a-Al2O3–Bi2O3–SrO (45.8 mol% Al2O3, 20.8 mol% Bi2O3, 33.3 mol% SrO); ML-r2SCAN+rVV10 (remark: a learned potential made the glass); mass density 5.02 g/cm3